Estimates, from a fitted model

Table. ML-estimated Debye characteristic temperature [K].
Zr4Ni2S is 280
CaSi3Mg is 440
SC is 140
LaCu4As12 is 310
YZnAg2 is 200
LaSi4P12 is 420
NdAuZn is 190
Ca0.25Ce0.75Pd2P2 is 280
BaOs0.1Fe1.9 is 180
Li4HfSe4 is 230
Zr4Pd2Pt is 220
CdNi2Se3 is 220
In0.84Pb0.16 is 100
LuGa4.6Mg0.4Co is 340
Fe0.43Mn1.72Ir5B2 is 300
KRh2Te2 is 170
Cu0.03Ta0.95Nb0.05S2 is 250
Cr7O3F2 is 440
Ba4Ta4S15 is 220
Lu0.98N0.02 is 180
Na3Hf3Cu3Sb6P is 210
Al4Ge2NiPr2 is 320
Dy2Bi17 is 110
Y0.7Ce0.3Ni3 is 340